Approximate values from a learned model for real and hypothetical materials (not calculations)

ML-DFT (r2SCAN) gives orthorhombic La2IrPd [Amm2, #38] a plasma frequency of 4.44 eV. ML-DFT (r2SCAN) predicts that amorphous As93Sr7 oxide (remark: a learned potential made the glass) has an energy of formation of -1.85 eV/atom. ML-r²SCAN+rVV10 predicts that Ni(001) on a MoSi2(101) (molybdenum disilicide type) substrate (remark: this method failed a lab check) has an ideal work of separation of 4.56 J/m2. ML-r²SCAN+rVV10 predicts that trigonal Ca3VAs4 [P-31m, #162] has an estimated bandgap of 0.00 eV.